{"compound": "Be1 O4 Si1 Zn1 (10-14) surface", "space_group": "R-3", "system": "from the bulk band edges", "method": "ML-r²SCAN", "ionization potential (IP) [eV]": 7.94}
{"compound": "O5 Sr1 Ti2 (001) surface", "space_group": "Pmmn", "system": "from the bulk band edges", "method": "ML-HSE", "ionization potential (IP) [eV]": 6.10}
{"compound": "Li4 Na2 Se3 (010) surface", "space_group": "Fdd2", "system": "from the bulk band edges", "method": "ML-r²SCAN", "ionization potential (IP) [eV]": 4.95}
{"compound": "As3 Os2 P1 (100) surface", "space_group": "Pm", "system": "from the bulk band edges", "method": "ML-HSE", "ionization potential (IP) [eV]": 5.48}
{"compound": "F7 Na2 Pa1 (010) surface", "space_group": "C2/c", "system": "from the bulk band edges", "method": "ML-HSE", "ionization potential (IP) [eV]": 9.82}
{"compound": "Cu2InO4", "space_group": "I41/a", "system": "(112) surface, from the bulk band edges", "method": "ML-r2SCAN+rVV10", "ionization potential (IP) [eV]": 6.12}
{"compound": "Sr2HfTiO6", "space_group": "Fm-3m", "system": "(210) surface, from the bulk band edges", "method": "ML-HSE", "ionization potential (IP) [eV]": 6.26}
{"compound": "Ca2 O8 U2 Zn1 (001) surface", "space_group": "Pnma", "system": "from the bulk band edges", "method": "ML-HSE", "ionization potential (IP) [eV]": 5.21}
{"compound": "O5 Tl2 W1 (211) surface", "space_group": "I4/m", "system": "from the bulk band edges", "method": "ML-r2SCAN+U", "ionization potential (IP) [eV]": 6.83}
{"compound": "C3H5BrN2O (010) surface", "space_group": "P21/c", "system": "from the bulk band edges", "method": "ML-HSE", "ionization potential (IP) [eV]": 6.78}
{"compound": "Er2 O4 Se1 Si1 (101) surface", "space_group": "Pbcm", "system": "from the bulk band edges", "method": "ML-r²SCAN", "remark": "4f levels left out", "ionization potential (IP) [eV]": 5.33}
{"compound": "Ba1 Mo1 O6 Se1 (11-1) surface", "space_group": "P21/c", "system": "from the bulk band edges", "method": "ML-r²SCAN", "ionization potential (IP) [eV]": 7.00}
{"compound": "C11H11NO4S (110) surface", "space_group": "P-1", "system": "from the bulk band edges", "method": "ML-r²SCAN", "ionization potential (IP) [eV]": 5.83}
{"compound": "Ti11V13O54", "space_group": "P-1", "system": "(001) surface, from the bulk band edges", "method": "ML-r²SCAN", "ionization potential (IP) [eV]": 7.69}
{"compound": "Mg1 N2 Ti1 (001) surface", "space_group": "I41/amd", "system": "from the bulk band edges", "method": "ML-HSE", "ionization potential (IP) [eV]": 4.65}
{"compound": "Cu3 Mo2 O9 (110) surface", "space_group": "P-1", "system": "from the bulk band edges", "method": "ML-r²SCAN", "ionization potential (IP) [eV]": 7.25}